ML-r²SCAN+rVV10 with HSE06 band edges predicts that Ni(001)/AlN(11−20) has a φ<sub>Bn</sub> of 3.09 eV.
ML-r²SCAN+rVV10 with HSE06 band edges predicts that Al3Sc(111) on Y2Si2O7(110) (thortveitite structure) has a φ<sub>Bn</sub> of 1.95 eV.
ML-r²SCAN+rVV10 with HSE06 band edges predicts that Mg(0001) on Li2CO3(001) (zabuyelite structure) has a φ<sub>Bn</sub> of 2.65 eV.
ML-r²SCAN+rVV10 with HSE06 band edges predicts that Sb(0001)/KTaO<sub>3</sub>(110) has a φ<sub>Bn</sub> of -0.11 eV.
ML-r²SCAN+rVV10 with HSE06 band edges gives Ir(111)/BaO-terminated BaSnO<sub>3</sub>(001) a φ<sub>Bn</sub> of 0.33 eV.
ML-r²SCAN+rVV10 with HSE06 band edges gives Au(001) on Y2SiO5(−111) (X2 oxyorthosilicate structure) a φ<sub>Bn</sub> of 3.73 eV.
ML-r²SCAN+rVV10 with HSE06 band edges gives NiAl(110)/quartz-type GeO<sub>2</sub>(0001) a φ<sub>Bn</sub> of 0.53 eV.
ML-r²SCAN+rVV10 with HSE06 band edges predicts that Zn(0001)/Ta<sub>2</sub>O<sub>5</sub>(100) has a φ<sub>Bn</sub> of 0.41 eV.
ML-r²SCAN+rVV10 with HSE06 band edges predicts that V(110)/BaWO<sub>4</sub>(001) has a φ<sub>Bn</sub> of 1.39 eV.
ML-r²SCAN+rVV10 with HSE06 band edges gives Rh(001)/LaScO<sub>3</sub>(010) a φ<sub>Bn</sub> of 3.37 eV.
ML-r²SCAN+rVV10 with HSE06 band edges predicts that Os(0001)/YAlO<sub>3</sub>(010) has a φ<sub>Bn</sub> of 4.08 eV.
ML-r²SCAN+rVV10 with HSE06 band edges predicts that Na(110)/quartz-type SiO<sub>2</sub>(0001) has a φ<sub>Bn</sub> of 0.83 eV.
ML-r²SCAN+rVV10 with HSE06 band edges gives Re(0001)/SnO<sub>2</sub>(100) a φ<sub>Bn</sub> of -0.19 eV.
ML-r²SCAN+rVV10 with HSE06 band edges gives Rh(001) on C(110) (diamond structure) a φ<sub>Bn</sub> of 4.10 eV.
ML-r²SCAN+rVV10 with HSE06 band edges gives Ir(111)/YF<sub>3</sub>(010) a φ<sub>Bn</sub> of 4.54 eV.
ML-r²SCAN+rVV10 with HSE06 band edges predicts that Pd(001)/MgCO<sub>3</sub>(10−14) has a φ<sub>Bn</sub> of 3.13 eV.
ML-r²SCAN+rVV10 with HSE06 band edges gives Bi(0001)/corundum-type In<sub>2</sub>O<sub>3</sub>(01−12) a φ<sub>Bn</sub> of 0.05 eV.
ML-r²SCAN+rVV10 with HSE06 band edges gives Cu(111)/K-terminated KMgF<sub>3</sub>(001) a φ<sub>Bn</sub> of 5.79 eV.
ML-r²SCAN+rVV10 with HSE06 band edges gives Pt3Sn(111) on Sn-ended SrSnO3(010) (orthorhombic perovskite structure) a φ<sub>Bn</sub> of 1.50 eV.
ML-r²SCAN+rVV10 with HSE06 band edges gives Au(001)/BaWO<sub>4</sub>(101) a φ<sub>Bn</sub> of 3.65 eV.
ML-r²SCAN+rVV10 with HSE06 band edges gives Pt(001) on Zr-ended CaZrO3(010) (orthorhombic perovskite structure) a φ<sub>Bn</sub> of 3.03 eV.
ML-r²SCAN+rVV10 with HSE06 band edges predicts that Ir(001)/LiTaO<sub>3</sub>(10−10) has a φ<sub>Bn</sub> of 1.91 eV.
ML-r²SCAN+rVV10 with HSE06 band edges gives Li(110)/HfSiO<sub>4</sub>(101) a φ<sub>Bn</sub> of 2.09 eV.
ML-r²SCAN+rVV10 with HSE06 band edges predicts that RuAl(110)/Mg<sub>2</sub>SiO<sub>4</sub>(100) has a φ<sub>Bn</sub> of 3.33 eV.
ML-r²SCAN+rVV10 with HSE06 band edges gives Ir(111)/KMgF<sub>3</sub>(110) a φ<sub>Bn</sub> of 4.09 eV.
ML-r²SCAN+rVV10 with HSE06 band edges predicts that Ti(0001) on Si3N4(0001) (β-silicon nitride structure) has a φ<sub>Bn</sub> of 3.27 eV.
ML-r²SCAN+rVV10 with HSE06 band edges gives In(101)/YVO<sub>4</sub>(100) a φ<sub>Bn</sub> of 0.22 eV.
ML-r²SCAN+rVV10 with HSE06 band edges predicts that TiAl(101)/Li-terminated LiAlO<sub>2</sub>(101) has a φ<sub>Bn</sub> of 1.84 eV.
ML-r²SCAN+rVV10 with HSE06 band edges gives V(110)/AlPO<sub>4</sub>(10−12) a φ<sub>Bn</sub> of 2.77 eV.
ML-r²SCAN+rVV10 with HSE06 band edges predicts that Mo(110)/MgSiN<sub>2</sub>(100) has a φ<sub>Bn</sub> of 2.79 eV.
ML-r²SCAN+rVV10 with HSE06 band edges gives Sn(100)/BiOCl(001) a φ<sub>Bn</sub> of -0.08 eV.
ML-r²SCAN+rVV10 with HSE06 band edges gives CoAl(110) on Hf-ended SrHfO3(101) (orthorhombic perovskite structure) a φ<sub>Bn</sub> of 2.63 eV.